Machine-learning estimates, not calculations

C2/m BiSe2(100) on R-3c Ba3W2O9(01-12) by ML-estimated r²SCAN+rVV10 -> W_sep 0.38 J/m^2
ZrN (100) covered by HfSiS (001) by ML-estimated r²SCAN+rVV10 -> W_sep 1.34 J/m^2
Pt (111) covered by Ti3AlN (110) by ML-estimated r²SCAN+rVV10 -> W_sep 5.94 J/m^2
VFeSb (110) covered by NdPt2 (100) by ML-estimated r²SCAN+rVV10 (remark: this method failed a lab check: work of separation) -> W_sep 2.93 J/m^2
CdCl2 (0001) covered by ScPt3 (111) by ML-estimated r²SCAN+rVV10 (remark: this method failed a lab check: work of separation) -> W_sep 0.5 J/m^2
Ba3MgNb2O9 (0001) covered by Sr3V2O8 (0001) by ML-estimated r²SCAN+rVV10 -> W_sep 1.83 J/m^2
W2B (211) covered by Au (110) by ML-estimated r²SCAN+rVV10 -> W_sep 3.27 J/m^2
Mg (0001) covered by Hf2Si (101) by ML-estimated r²SCAN+rVV10 -> W_sep 1.93 J/m^2